Surrogate-model predictions for real and hypothetical materials:

When Mg2CuSn6 (space group Amm2) is calculated with ML-r²SCAN, the sunlight absorbed by an opaque piece is 22.7 %.
When CsHfO3 (space group P2_1/c) is calculated with ML-r2SCAN+SOC, the valence spin splitting coefficient α is 0.0000 eV Å.